## film of AlN(11-20) [P6_3mc] on MgAg(110) [Pm-3m], lattice match 2
ML-r²SCAN+rVV10 results
remark: this method failed a lab check
work of separation: 1.46 J/m²

## film of NiSi(001) [Pnma] on B6As(10-11) [R-3m]
ML-r²SCAN+rVV10 results
remark: this method failed a lab check
work of separation: 2.99 J/m²

## film of SrPd2(100) [Fd-3m] on ZnAs(001) [Pbca]
ML-r²SCAN+rVV10 results
remark: this method failed a lab check
work of separation: 1.91 J/m²

## film of Cr(100) [Im-3m] on Tm2O3(110) [Ia-3]
ML-r²SCAN+rVV10 results
remark: this method failed a lab check
work of separation: 1.56 J/m²

## film of IrF3(01-12) [R-3c] on GaP(100) [F-43m]
ML-r²SCAN+rVV10 results
remark: this method failed a lab check
work of separation: 2.04 J/m²

## film of In2S3(001) [I4_1/amd] on In6S7(100) [P2_1/m]
ML-r²SCAN+rVV10 results
remark: this method failed a lab check
work of separation: 0.61 J/m²

## P4/mmm CuAu(101) on P63/mmc Zr(0001)
ML-r²SCAN+rVV10 results
remark: this method failed a lab check
work of separation: 3.69 J/m²

## film of Cr(110) [Im-3m] on BaMoO4(001) [I4_1/a]
ML-r²SCAN+rVV10 results
remark: this method failed a lab check
work of separation: 1.59 J/m²